# ML estimates for real and hypothetical materials

With ML-r2SCAN+rVV10, we obtain for antimony selenoiodide (SbSeI) in Pnma, #62 (remark: without LO-TO splitting) a top zone-centre optical mode of 222 cm⁻¹.

Calculations on Li4PbGe2S6 in C2 with ML-r2SCAN (remark: without LO-TO splitting) yield a top zone-centre optical mode of 422 cm⁻¹.

With ML-r2SCAN, we obtain for Cu16Sc6Si7 in Fm-3m, #225 (remark: without LO-TO splitting) a top zone-centre optical mode of 394 cm⁻¹.

Calculations on Zn3Na2KSbP2 in P63/mmc, #194 with ML-r2SCAN (remark: without LO-TO splitting) yield a top zone-centre optical mode of 324 cm⁻¹.

With ML-r2SCAN, we obtain for Y3AgSi2O8F2 in C2/c, #15 (remark: without LO-TO splitting) a top zone-centre optical mode of 995 cm⁻¹.

Calculations on Nd8CaSr3O16 in P-1, #2 with ML-r2SCAN+U (remark: without LO-TO splitting) yield a top zone-centre optical mode of 555 cm⁻¹.

Calculations on HCoAl4O8 in P-1, #2 with ML-r2SCAN+U (remark: without LO-TO splitting) yield a top zone-centre optical mode of 2080 cm⁻¹.

With ML-r2SCAN, we obtain for Zn2Ge2As3P in C2, #5 (remark: without LO-TO splitting) a top zone-centre optical mode of 354 cm⁻¹.